Estimates for ideal, clean interfaces

Fm-3m YPo(100) with a Fd-3m PrMg<sub>2</sub>(110) overlayer; ML-predicted r2SCAN+rVV10; work of separation W<sub>sep</sub>: 1.3 J/m2